Machine-learning estimates for real and hypothetical materials (not simulated directly):

ML-r²SCAN+rVV10 gives Fm-3m TiN(100) on F-43m GaAs(110) a shortest interatomic distance across the interface of 2.80 Å.
ML-r²SCAN+rVV10 gives Pm-3m ErMg(111) on Fm-3m Al(111) a shortest interatomic distance across the interface of 2.80 Å.
ML-r²SCAN+rVV10 predicts that Fm-3m Cs2SnCl6(111) on R-3m GeSb2Te4(0001) has a shortest interatomic distance across the interface of 3.82 Å.
ML-r²SCAN+rVV10 gives RbDyS₂(10-11) on a Bi₂O₂Se(112) substrate, lattice match 2 a shortest interatomic distance across the interface of 2.35 Å.
ML-r²SCAN+rVV10 gives P63/mmc Hf(0001) on Fm-3m SrS(100), fit 2 a shortest interatomic distance across the interface of 2.65 Å.
ML-r²SCAN+rVV10 gives Fm-3m Cu(100) on I4/mcm Fe2B(101) a shortest interatomic distance across the interface of 2.13 Å.
ML-r²SCAN+rVV10 gives CdCl₂(0001) on a BaMg₂Sb₂(0001) substrate, lattice match 2 a shortest interatomic distance across the interface of 2.94 Å.
ML-r²SCAN+rVV10 predicts that Ta(111) on a FeNi₃(111) substrate has a shortest interatomic distance across the interface of 2.40 Å.
ML-r²SCAN+rVV10 gives Al(100) on a monoclinic MoO₂(10-1) substrate a shortest interatomic distance across the interface of 1.78 Å.
ML-r²SCAN+rVV10 gives CuInS₂(110) on a GaS(0001) substrate a shortest interatomic distance across the interface of 3.25 Å.
ML-r²SCAN+rVV10 gives TiSi(110) on a MgCu₂(100) substrate, lattice match 2 a shortest interatomic distance across the interface of 2.28 Å.
ML-r²SCAN+rVV10 predicts that NbB(111) on a CaCd₂P₂(10-11) substrate has a shortest interatomic distance across the interface of 2.20 Å.
ML-r²SCAN+rVV10 predicts that Mo₃Ge(110) on a PdCoO₂(01-12) substrate has a shortest interatomic distance across the interface of 1.98 Å.
ML-r²SCAN+rVV10 predicts that Pm-3m TmTl(110) on P4/mmm TaRu(101) has a shortest interatomic distance across the interface of 2.78 Å.
ML-r²SCAN+rVV10 predicts that LaSe(100) on a SrRuO₃(101) substrate has a shortest interatomic distance across the interface of 2.23 Å.
ML-r²SCAN+rVV10 gives PdCu₃(110) on a MoO₃(100) substrate a shortest interatomic distance across the interface of 1.91 Å.
ML-r²SCAN+rVV10 gives Zn₃P₂(001) on a TaN(10-10) (P-6m2) substrate a shortest interatomic distance across the interface of 2.05 Å.
ML-r²SCAN+rVV10 gives TaSb₂(20-1) on a TiAl₃(112) substrate a shortest interatomic distance across the interface of 2.65 Å.
ML-r²SCAN+rVV10 gives CaTiO₃(100) on a Si(110) substrate, lattice match 2 a shortest interatomic distance across the interface of 1.70 Å.
ML-r²SCAN+rVV10 gives Ba₂ZnAs₂(110) on a Fe₃C(010) substrate a shortest interatomic distance across the interface of 2.43 Å.
ML-r²SCAN+rVV10 gives P-3m1 SiTe2(0001) on Fm-3m TiN(100) a shortest interatomic distance across the interface of 2.92 Å.
ML-r²SCAN+rVV10 predicts that CuAl₂(110) on a Bi₂Se₃O₁₀(11-1) substrate has a shortest interatomic distance across the interface of 1.75 Å.
ML-r²SCAN+rVV10 gives PdTe(0001) on a rhombohedral Al₂O₃(01-12) substrate a shortest interatomic distance across the interface of 2.33 Å.
ML-r²SCAN+rVV10 predicts that Ti₃Ge(101) on a TmOI(001) substrate has a shortest interatomic distance across the interface of 2.91 Å.